Estimates for ideal, clean interfaces

ML-r2SCAN+rVV10 run on rhombohedral AlF₃ (101̄4) deposited on tetragonal SrS₂ (112) finished: work of separation per unit area = 0.88 J/m2
ML-r2SCAN+rVV10 run on α-W (100) deposited on tetragonal MoSi₂ (101) finished: work of separation per unit area = 4.8 J/m2
ML-r2SCAN+rVV10 run on Pmn21 Cu2CdSiS4(010) on R-3m RbSmSe2(0001) finished: work of separation per unit area = 0.28 J/m2
ML-r2SCAN+rVV10 run on rhombohedral Ni₃Se₂ (011̄2) deposited on cubic SrMg (110) finished: work of separation per unit area = 2.02 J/m2
ML-r2SCAN+rVV10 run on rhombohedral RbErS₂ (101̄1) deposited on fluorite-type RaF₂ (111) finished: work of separation per unit area = 0.74 J/m2
ML-r2SCAN+rVV10 run on I4/mcm Ba3SiO5(110) on Cmc21 Zn2PN3(100) finished: work of separation per unit area = 1.65 J/m2
ML-r2SCAN+rVV10 run on rhombohedral BiI₃ (011̄2) deposited on cubic PbS (111) finished: work of separation per unit area = 0.31 J/m2
ML-r2SCAN+rVV10 run on tetragonal TiAlN₂ (001) [rock salt (100)] deposited on trigonal MgAl₂C₂ (0001) (remark: this method failed a lab check: work of separation) finished: work of separation per unit area = 1.81 J/m2
ML-r2SCAN+rVV10 run on Pt₃Sn (111)/anti-rutile-type Ti₂N (110) (remark: this method has passed no lab check, and failed one on pairs that react) finished: interface separation energy = 3.94 J/m2
ML-r2SCAN+rVV10 run on cubic Cu₃Au (100) deposited on tetragonal Cu₂CdSiTe₄ (001) (remark: this method failed a lab check: work of separation) finished: work of separation per unit area = 1.46 J/m2
ML-r2SCAN+rVV10 run on P63/mmc Zn(0001) on P4/mmm K2PdCl4(001) (remark: this method failed a lab check: work of separation) finished: work of separation per unit area = 0.27 J/m2
ML-r2SCAN+rVV10 run on orthorhombic LiC (011) deposited on cubic PbS (110) finished: work of separation per unit area = 0.5 J/m2
ML-r2SCAN+rVV10 run on hexagonal MnTe (0001) deposited on InSe (0001) [P6̄m2] finished: work of separation per unit area = 0.25 J/m2
ML-r2SCAN+rVV10 run on tetragonal Ta₂Ni (110) deposited on hexagonal HfB₂ (101̄1) finished: work of separation per unit area = 5.1 J/m2
ML-r2SCAN+rVV10 run on cubic AlAs (110) deposited on rhombohedral BaTiO₃ (112̄0) finished: work of separation per unit area = 1.66 J/m2
ML-r2SCAN+rVV10 run on orthorhombic AlInN₂ (100) [wurtzite (11-20)] deposited on orthorhombic InGaN₂ (100) [wurtzite (11-20)] finished: work of separation per unit area = 4.11 J/m2
ML-r2SCAN+rVV10 run on hexagonal PtSn (101̄0) deposited on tetragonal Cs₂HgO₂ (001) (remark: this method failed a lab check: work of separation) finished: work of separation per unit area = 0.37 J/m2
ML-r2SCAN+rVV10 run on rock-salt KH (100) deposited on rhombohedral RbHoS₂ (112̄0) finished: work of separation per unit area = 0.38 J/m2
ML-r2SCAN+rVV10 run on Pnma SrHfO3(001) on Pnma CaSnO3(100) finished: work of separation per unit area = 3.36 J/m2
ML-r2SCAN+rVV10 run on hexagonal Pr (0001) deposited on hexagonal MoN (112̄0) finished: work of separation per unit area = 3.36 J/m2
ML-r2SCAN+rVV10 run on hexagonal Ti₂GaC (0001) deposited on bcc K (110) finished: work of separation per unit area = 0.95 J/m2
ML-r2SCAN+rVV10 run on orthorhombic Zn₂SnO₄ (001) [spinel (100)] deposited on chalcopyrite CuInTe₂ (001) finished: work of separation per unit area = 1.02 J/m2
ML-r2SCAN+rVV10 run on cubic Co₂MnSi (110) deposited on α-Ta (110) finished: work of separation per unit area = 4.96 J/m2
ML-r2SCAN+rVV10 run on tetragonal ZrS (001) deposited on chalcopyrite CuBS₂ (101) (remark: this method failed a lab check: work of separation) finished: work of separation per unit area = 0.65 J/m2
ML-r2SCAN+rVV10 run on P6/mmm YCu5(11-21) on P6/mmm TiB2(10-11) finished: work of separation per unit area = 3.47 J/m2
ML-r2SCAN+rVV10 run on Ru(0001) on WB(112) (α-MoB structure) (remark: this method has passed no lab check, and failed one on pairs that react) finished: interface separation energy = 4.77 J/m2
ML-r2SCAN+rVV10 run on hexagonal HfB₂ (101̄1) deposited on cubic Rb₂O (111) (remark: this method failed a lab check: work of separation) finished: work of separation per unit area = 0.51 J/m2
ML-r2SCAN+rVV10 run on Pnma SnSe(100) on Pnma SrIn2O4(100) finished: work of separation per unit area = 1.16 J/m2
ML-r2SCAN+rVV10 run on cubic RbCl (110) deposited on zircon-type TbAsO₄ (100) finished: work of separation per unit area = 0.59 J/m2
ML-r2SCAN+rVV10 run on TaN (101̄1) [P6̄2m] deposited on fcc Rh (110) finished: work of separation per unit area = 3.89 J/m2
ML-r2SCAN+rVV10 run on fcc Cu (110) deposited on orthorhombic LaYO₃ (100) (remark: this method failed a lab check: work of separation) finished: work of separation per unit area = 1.32 J/m2
ML-r2SCAN+rVV10 run on cubic TiIr₃ (100) deposited on tetragonal TiGa₃ (112) finished: work of separation per unit area = 4.59 J/m2